| Crystal | Symmetry | Case | Functional | Remark | Result |
|---|---|---|---|---|---|
| Rb3Ac2AuS4 | P2/m, No. 10 | - | ML-r2SCANh | - | formation energy from the elements -1.81 eV atom⁻¹ |
| Li5TlO4 | Pmmn, No. 59 | arsenic atom occupying a thallium lattice site | ML-r2SCAN with HSE06 band edges | further charges may be stable | (0/1+) thermodynamic transition level above the valence band edge 2.45 eV |
| amorphous Sb7Sn5Se88 | - | - | ML-r2SCAN+rVV10 | a learned potential made the glass | energy of formation from the elements 0.00 eV atom⁻¹ |
| amorphous Al56Ta23Hf21 oxide | - | - | ML-r2SCAN meta-GGA | a learned potential made the glass | ε_s 13.0 |
| In2SnGePd2Rh2 | R-3m, No. 166 | - | ML-r2SCAN meta-GGA | - | predicted VBM–CBM gap 0.00 eV |
| crystalline MoTiC2 in contact with HfSiO4 | - | - | ML-r2SCAN meta-GGA | a learned potential made the glass; this method failed a lab check | EWF 4.55 eV |
| non-crystalline Hf–Al–La–O–N (28.4 at.% Hf, 6 at.% Al, 3 at.% La, 47.6 at.% O and 15 at.% N) | - | - | ML-r2SCAN+rVV10 | a learned potential made the glass | density 8.65 g/cm³ |
| Hf3Te | Cmcm, No. 63 | - | ML-r2SCAN meta-GGA | - | predicted VBM–CBM gap 0.00 eV |
| Mg2Dy2O5 | Ima2, No. 46 | - | ML-r2SCAN+U and HSE06 | - | electronic contribution to the dielectric constant 3.41 |
| non-crystalline Ta–Ba–Zn–Te–O (18.4 at.% Ta, 7.7 at.% Ba, 5.9 at.% Zn, 2.8 at.% Te and 65.2 at.% O) | - | - | ML-r2SCAN+rVV10 | a learned potential made the glass | energy of formation from the elements -2.83 eV atom⁻¹ |
| Mg3Ti6Mn2Sn5O23 | P21/c, No. 14 | - | ML-r2SCAN+U | without LO-TO splitting | maximum zone-center phonon frequency (no LO-TO splitting) 773 cm⁻¹ |
| K3Hf4Ta2N9 | Pm | (11-1) surface | ML-r2SCAN meta-GGA | - | r²SCAN ΔE_ads(S) -2.14 eV |